Properties predicted by machine learning for possibly hypothetical materials (not simulated directly).

## amorphous Al39Zr35La26 oxide
ML-r2SCAN+rVV10 results
remark: a learned potential made the glass
Young modulus: 115 GPa

## amorphous N68Zr11Al10Pb11
ML-r2SCAN meta-GGA results
remark: a learned potential made the glass; the modulus is about 15% above a fully relaxed glass's
Young modulus: 63 GPa

## a-Si44H27C16N13 (density 2.368 g/cm³)
ML-r2SCAN+rVV10 results
remark: a learned potential made the glass
Young modulus: 141 GPa

## a-(Al2O3)0.414(SiO2)0.496(Ta2O5)0.09
ML-r2SCAN+rVV10 results
remark: a learned potential made the glass
Young modulus: 103 GPa

## amorphous Al50Sn33Hf17 oxide
ML-r2SCAN+rVV10 results
remark: a learned potential made the glass
Young modulus: 150 GPa

## a-Si0.45Y0.31Al0.24O0.81N0.61
ML-r2SCAN+rVV10 results
remark: a learned potential made the glass
Young modulus: 139 GPa

## a-(SiO2)0.71(Ta2O5)0.29
ML-r2SCAN+rVV10 results
remark: a learned potential made the glass
Young modulus: 72 GPa

## a-(TiO2)0.82(PbO)0.18
ML-r2SCAN+rVV10 results
remark: a learned potential made the glass
Young modulus: 94 GPa